Estimates, from a fitted model

Columns: ML-estimated energy of formation [eV/atom]; ML-estimated melting point T_m [K]; ML-estimated Debye temperature [K]; ML-estimated modulus of rigidity [GPa]; ML-estimated thermal conductivity k [W/(m K)]
BaP -1.18 1529 223 20 1.77
monoclinic RbTlI4 [P21/c, monoclinic] -0.80 570 92.2 4.8 0.318
Li7RbNi3Cl14 -1.72 821 263 12 1.31
monoclinic Mn2Ge3O8 [C2/c, monoclinic] -2.03 1609 518 65 4.97
CsNa3SbO3 -1.58 1007 247 15 1.17
GaNiBr5 -0.87 627 155 9 1.10
Sc3WO7 [C2221] -3.31 2194 552 80 3.70
Li5TaSe5 [C2/m] -1.23 1106 207 13 1.38